Estimates only: a machine-learned model predicted what each named method would give, and no value below is a calculation or measurement. Some random noise has been added.

According to ML-predicted r2SCAN+rVV10, the interfacial work of separation (both surfaces relaxed, impurity retained by the one that binds it more strongly) for iridium(001) on YLF(112) (scheelite structure) with C at 0.15 monolayer coverage between them (remark: this method failed a lab check: a work of adhesion's change between two substrates) equals 0.6 J/m2.
The ML-predicted HSE06 prediction for the binding energy (positive if they attract) (between neutral defects) of a defect pair of a copper interstitial defect and substitutional aluminum in α-Ge is 1.0 eV.
For the interstitial binding energy (relative to the existing neutral cluster and a distant neutral interstitial, positive if bound) for Si-I containing Zn at an interstitial site attached to a monovacancy with one Al substituted in its first shell, the ML-predicted HSE06 value is 4.0 eV.
For a single Ta interstitial at the buried interface of cobalt monosilicide (FeSi type)-covered germanium(111) (remark: an idealized interface), the interfacial segregation energy (energy at the preferred interface site, taking the semiconductor interior as zero) at the ML-predicted r2SCAN level of theory is -2.75 eV.
The pair binding energy (positive if bound) for neutral pair from neutral constituents for Al on Si's site next to interstitial Au in zinc-blende SiGe (F-43m, an ordered alloy), according to ML-predicted HSE06, is 1.0 eV.
Applied to a single BeAs2V defect in diamond cubic silicon (Fd-3m, cubic), ML-predicted HSE06 gives the total binding energy (fully separated minus clustered, neutral charge states throughout) as 4.9 eV.
Evaluating the binding energy for neutral defects (isolated defects minus complex) for As on O's site next to interstitial vanadium in monoclinic ZrO2 (P21/c) with ML-predicted HSE06 gives about 3.31 eV.
The ML-predicted HSE06 binding energy (positive if they attract) (between neutral defects) for a Si_O-Te_O pair in wurtzite beryllium oxide (#186) is 1.2 eV.
For a system consisting of a layer of potassium(110) on a substrate of C-terminated ditungsten carbide (110) (ζ-Fe2N structure) with 2/3 ML of Si sandwiched between them (remark: not checked against measurements), the ML-predicted r2SCAN interfacial work of separation (both surfaces relaxed, impurity retained by the one that binds it more strongly) is 1.4 J/m2.
The segregation energy (dopant energy at the best interface site minus that inside the semiconductor) that ML-predicted r2SCAN assigns to one vanadium atom in an interstitial position located at the silicon(001)/ditantalum silicide boundary (remark: an idealized interface) is -2.5 eV.
